# Neural-network predictions for possibly hypothetical materials (not simulated directly)

Calculations on Ta4Co6Ti (P-6m2) with ML-r2SCAN meta-GGA yield a resistivity × MFP, worst axis of 30.5 ×10⁻¹⁶ Ω m².
Calculations on GaLa (Cmcm) with ML-r2SCAN meta-GGA yield a stiffness matrix element C66 of 26.0 GPa.
Calculations on Sr6Ag2Rh2Se2S3O17 (I4/mmm) with ML-r2SCAN meta-GGA yield a θD (from mean phonon frequency) of 673 K.
Calculations on K5NaNi5P8O28 (P1) with ML-r2SCAN+U yield an energy separation to the next valence band of the same spin of 0.022 eV.
With ML-r2SCAN shifted to the HSE06 gap + SOC, we obtain for YSbSe3 (R3m) an ordinary index no at 589 nm (E ⊥ c) of 4.12.
With ML-r2SCAN meta-GGA, we obtain for AuPd2Ti (P4/mmm) a density of states at the Fermi level of 0.659 per eV per atom.
With ML-r2SCAN meta-GGA, we obtain for Sc4Pt3Mg (P4/mmm) (remark: probably metallic, and in good metals electrons carry most of the heat) a minimum lattice thermal conductivity κ_min of 0.687 W/(m K).
Calculations on Fe2CoTeSe2 (Pmmn) with ML-r2SCAN shifted to the HSE06 gap yield a direct absorption edge (α = 1 μm⁻¹) of 1.33 eV.